Machine-learning estimates, not calculations

| Formula | Space group | System | Theory | Remark | Result |
|---|---|---|---|---|---|
| Ge | Fd-3m | Ru migration by the interstitial mechanism, diamond-cubic, charge 0 | ML-estimated DFT-r2SCAN | - | migration barrier 0.72 eV |
| α-quartz silicon(IV) oxide | - | (Sr_{Si}–F_{i}) defect complex | ML-estimated DFT-HSE06 | shallow levels aren't counted | (0/-) level relative to the valence band maximum 2.34 eV |